Compound, Functional, Remark, Estimated Tauc bandgap Eg [eV]
non-crystalline BaAlHfOx (Ba:Al:Hf = 36:33:31), ML-r²SCAN with HSE06's shift, a learned potential made the glass; this method failed a lab check, 5.41
amorphous Mg oxynitride with 77% N, ML-r²SCAN with HSE06's shift, a learned potential made the glass; this method failed a lab check, 2.43